Estimates, from a fitted model

# ML-estimated energy gap [eV]; ML-estimated coefficient of thermal conductivity [W m⁻¹ K⁻¹]; ML-estimated optical dielectric constant; ML-estimated volume per atom [Å³]
Eu1 I4 K1 O12 is 2.9, 1.41, 3.76, 16.06
B0.92V0.08Br3 is 2.7, 1.46, 3.42, 29.4
Al5AgSe8 is 2.8, 1.46, 5.5, 24.4
Cl2 N2 S2 Te1 is 2.3, 1.31, 4.88, 23.2
monoclinic C2 Cl4 Mn1 [P21/c] is 4.6, 2.11, 3.09, 21.8
La2Hf3CuO10 is 2.7, 2.55, 4.49, 12.96
Cs2 F6 In1 Li1 is 7.8, 1.28, 2.16, 17.31
Bi1 O8 P2 Tb1 is 4.4, 2.01, 3.60, 13.04
monoclinic Ca3 Mo1 O6 [P21/c] is 2.9, 2.81, 4.28, 12.80
Mo1 O7 S1 Zn2 is 4.4, 1.83, 3.16, 13.81
Ge0.92Sn0.08Te is 0.63, 1.32, 38.0, 27.7
Cr2Se2.75S0.25 is 0.77, 2.38, 12.4, 19.18
Ga3.85Lu0.15B6O15 is 5.9, 6.7, 2.99, 9.17
K0.7Na0.3F is 10.5, 4.11, 1.85, 16.97
Al0.05Cd0.97Sb0.03Te0.95 is 1.5, 2.31, 7.4, 33.1
Ag1 S4 Si1 Sm1 is 2.9, 0.78, 6.3, 21.7